crystal & method & remark & DC dielectric constant \\
\hline
tantalum-germanium-arsenic glass (48 at.% Ta, 20 at.% Ge and 32 at.% As) & ML-r2SCAN & a learned potential made the glass & 18.8 \\